Machine-learning estimates, not calculations

According to estimated HSE06, Ag in place of one Cd atom paired with Na replacing a Cd atom in zinc-blende CdTe (remark: shallow levels aren't counted) has a E_C − ε(-1/-2) of 1 eV.
At the ML-HSE06 level, the Y-on-Si substitution adjacent to P substituting for Si in β-Si3N4 (remark: shallow levels aren't counted) shows a 0/-2 transition level relative to the CBM (downward) of 1.34 eV.
At the ML-predicted HSE06 level, the Cu-on-Al substitution as a nearest neighbour of Zn occupying one Al site in α-Al2O3 (R-3c) (remark: shallow levels aren't counted) shows an energy of the -2/-3 transition below the conduction band bottom of 3.6 eV.
At the ML-HSE06 level, a nearest-neighbor pair of interstitial Cl and C in place of one B atom in zinc-blende BN (remark: shallow levels aren't counted) shows a E_C − ε(+2/+1) of 3.32 eV.
At the ML-HSE06 level, C on O's site next to N on O's site in wurtzite ZnO (remark: shallow levels aren't counted) shows a +1/-1 transition level relative to the CBM (downward) of 0.57 eV.
At the estimated HSE06 level, the nearest-neighbour pair of the Bi_C substitutional defect and B occupying one C site in 4H-SiC (remark: shallow levels aren't counted) shows a charge transition level (+1/0) below the conduction band minimum of 2.31 eV.
At the surrogate HSE06 level, carbon on the oxygen site beside beryllium in place of one hafnium atom in HfSiO4 (I41/amd) (remark: shallow levels aren't counted) shows an energy of the +4/+2 transition below the conduction band bottom of 5.39 eV.
According to ML-predicted HSE06, a molybdenum atom occupying a scandium site next to substitutional sulfur on the oxygen sublattice in bixbyite Sc2O3 (remark: shallow levels aren't counted) has a charge transition level (+5/+3) below the conduction band minimum of 4.66 eV.
According to ML-predicted HSE06, the nearest-neighbour configuration of a vacancy left by a missing O atom and Si occupying one O site in monoclinic HfO2 (remark: shallow levels aren't counted) has a CBM-referenced depth of ε(-2/-3) of 0.03 eV.
According to ML-HSE06, the Be_Ti-W_Ti complex in antiferrodistortive SrTiO3 (remark: shallow levels aren't counted) has a charge transition level (+2/0) below the conduction band minimum of 2.62 eV.
At the ML-predicted HSE06 level, Ga on O's site next to Ti on La's site in hexagonal La2O3 (remark: shallow levels aren't counted) shows a transition level below conduction band (+6/+4) of 3.36 eV.
At the surrogate HSE06 level, the La_Mo-Mo_i complex in molybdenite (MoS2) (P63/mmc) (remark: shallow levels aren't counted) shows a +1/0 transition level relative to the CBM (downward) of 0.12 eV.
According to surrogate HSE06, the nearest-neighbour pair of Re occupying one Si site and Mn at an interstitial site in silicon (remark: shallow levels aren't counted) has an energy of the +2/+1 transition below the conduction band bottom of 0.6 eV.
At the ML-estimated HSE06 level, the nearest-neighbour configuration of W on the Zr sublattice and S at a site normally held by O in monoclinic ZrO2 (remark: shallow levels aren't counted) shows a charge transition level (+2/+1) below the conduction band minimum of 2.26 eV.